Estimates from a network trained on simulations (not simulated directly):

We ran ML-r2SCAN+U and HSE06 on Cs2NpCrF9 [P-62m] and found that its total intensity of the IR-active modes is 3388 km/mol.
When Li4PbO4 [Cmce] is calculated with ML-r²SCAN, the total intensity of the IR-active modes is 4671 km/mol.
We ran ML-r2SCAN+rVV10 and r2SCAN on TbLiSe2 [No. 166] and found that its total intensity of the IR-active modes is 1525 km/mol.
We ran ML-r²SCAN on Y6O8Te [No. 148] and found that its total intensity of the IR-active modes is 14161 km/mol.